ML estimates for possibly hypothetical materials (not first-principles results):

| compound | space group | system | method | remark | result |
|---|---|---|---|---|---|
| Ga3La3O3S3Sb(100) slab | C2/m | from the bulk band edges | ML-DFT-r2SCAN | - | ionization potential 4.12 eV |
| Pd4Sr3(41-50) slab | R-3 | - | ML-DFT-r2SCAN | - | workfunction 2.72 eV |
| Ba2Ni2Rh | R-3m | - | ML-DFT-r2SCAN | - | elastic shear modulus 11.7 GPa |
| Ge6La2Sr | P6/mmm | - | ML-DFT-PBEsol | - | electron-phonon resistivity at 300 K 51 micro-ohm cm |
| P42/mnm IrO2(110) on Cmcm ZrSi2(010) | - | - | ML-r2SCAN+rVV10 | this method failed a lab check | work of interfacial separation 4.33 J m⁻² |
| BeCdSe2 | Pna21 | Cd-site Ni | ML-r2SCAN with HSE06 band edges | further charges may be stable | (0/1+) level relative to the valence band maximum 0.22 eV |
| Pd8SbV2 | C2/m | - | ML-DFT-r2SCAN | - | formation energy -0.29 eV atom⁻¹ |
| Ca3N2OZn | P4/mmm | - | ML-DFT-r2SCAN | without LO-TO splitting | highest Γ-point phonon frequency 699 cm-1 |
| Zn0.8125Mg0.1875O/GaN heterostructure on a (0001) GaN substrate | - | - | ML-HSE06 + SOC | this method failed a lab check | ΔE_c (GaN relative to Mg0.1875Zn0.8125O) 0.10 eV |
| NaTaO3/Sr0.5Ca0.5Sn0.25Ti0.75O3 heterostructure on a (001) KTaO3 substrate | - | - | an ML model of a dielectric-dependent hybrid + SOC | this method failed a lab check | ΔE_c (Sr0.5Ca0.5Sn0.25Ti0.75O3 relative to NaTaO3) -0.11 eV |
| AsBe2Ge2P3 | Pc | H in an interstitial position, under the most favorable growth conditions for the defect | ML-r2SCAN with HSE06 band edges | further charges may be stable | defect formation energy at mid-gap 1.99 eV |
| Rb2Ba4CuZn4Ge4Si25 | P1 | - | ML-DFT-r2SCAN | - | formation energy -0.18 eV atom⁻¹ |
| Ca2V2O6(O2) | P-1 | - | ML-DFT-HSE06 | - | predicted energy gap 4.21 eV |
| O6Pt2SrZn(10-17) slab | R3 | - | ML-DFT-r2SCAN | - | surface energy 1.18 J m⁻² |
| AgK2PS2Se2 | Cmm2 | - | ML-DFT-HSE06 | - | predicted energy gap 2.40 eV |
| Cd(0001)/IrO2(110) | - | - | ML-r2SCAN+rVV10 | this method failed a lab check | work of separation (WoS) 1.95 J m⁻² |
| Mn2NbTa | P4/mmm | - | ML-DFT-r2SCAN | - | bulk modulus 253 GPa |
| Cd5HgS5Se(210) slab | Pm | - | ML-DFT-r2SCAN | - | surface energy 0.39 J m⁻² |
| Rh2O3(II)-type Ga2O3 | - | O-site N, under the most favorable growth conditions for the defect | ML-r2SCAN with HSE06 band edges | further charges may be stable | defect formation energy at mid-gap 2.91 eV |
| BeSe4Zn3 | P-43m | Zn-site vanadium | an ML model of the study of a defect (r2SCAN, against HSE06's band edges) | further charges may be stable | defect formation energy at mid-gap under the most favorable growth conditions 1.23 eV |
| LaCo5/O-terminated diamond(111) Schottky junction | - | - | ML-r2SCAN with HSE06 band edges | this method failed a lab check | Φ_Bn 4.00 eV |
| Tm2Cu5Ga5 | Pmmm | - | ML-DFT-r2SCAN | 4f levels left out | predicted energy gap 0.00 eV |
| Ge3RhZr2 | P63/mmc | - | ML-DFT-r2SCAN | - | plasma energy 2.96 eV |
| Ba3Ge4O6 | P-1 | - | ML-DFT-HSE06 | - | high-frequency relative permittivity 5.29 |
| two-layer ScCuP2Se6 | - | - | ML-r2SCAN+rVV10 | this method failed a lab check | interlayer separation energy 0.265 J m⁻² |
| corundum-type Co2O3 | - | Li in an interstitial position | ML-r2SCAN with HSE06 band edges | further charges may be stable | (0/1+) level relative to the valence band maximum 3.02 eV |
| P2ZrWRu4 | P21 | - | ML-DFT (LDA) | - | elastic shear modulus 108 GPa |
| C15H11BrO | P-1 | - | ML-DFT-r2SCAN | without LO-TO splitting | highest Γ-point phonon frequency 3118 cm-1 |
| glassy Ge19Se71S10 (at.%) | - | - | ML-r2SCAN+rVV10 | a learned potential made the glass | elastic modulus 12.3 GPa |
| glassy Al2O3–BaO (83.5 mol% Al2O3, 16.5 mol% BaO) | - | - | ML-r2SCAN+rVV10 | a learned potential made the glass | elastic modulus 129 GPa |
| KGd4Cu3Cl8 | Pmm2 | - | ML-DFT-HSE06 | - | predicted energy gap 0.29 eV |
| Cd4SeTe3 | P-43m | - | ML-r2SCAN+rVV10 | - | elastic shear modulus 13.5 GPa |